Machine-learning estimates, not calculations

estimated HSE06 run on In0.5Ga0.5As, with In and Ga in alternate (001) planes (the real alloy is mostly random), Mg on the In sublattice adjacent to Y on the Ga sublattice finished: binding energy in the neutral charge state = 0.01 eV
surrogate HSE06 run on cuprite Cu2O, C in place of one O atom next to S at an O site finished: binding energy for C_O(0) + S_O(0) → C_O–S_O(0) = 0.49 eV
ML-HSE06 run on α-quartz SiO2, nearest-neighbour configuration of substitutional Y on the Si site and the Mg_Si substitutional defect finished: binding energy of the +1 complex = 2.76 eV
surrogate r2SCAN run on Y2O3, -5 state of Li_Y–V_Y pair, bixbyite finished: energy barrier for diffusion (excluding formation) = 1.93 eV
ML-estimated HSE06 run on h-BN in P63/mmc, nearest-neighbor pair of Sb at a B site and Al on the B site (remark: shallow levels aren't counted) finished: thermodynamic -1/-2 level above the valence band = 5.01 eV
estimated HSE06 run on MgO, Y_Mg + V_Mg complex, q = -1, rock-salt finished: rate-limiting migration barrier = 2.78 eV
surrogate HSE06 run on beta-Si3N4 in P63/m, C on N's site next to Zr on Si's site finished: binding energy of the -1 complex = -0.25 eV
ML-predicted HSE06 run on zircon-type HfSiO4, nearest-neighbor pair of a vacant Si site and a Zn_Hf substitution finished: binding energy for Zn_Hf(-2) + v_Si(0) → Zn_Hf–v_Si(-2) = 0.58 eV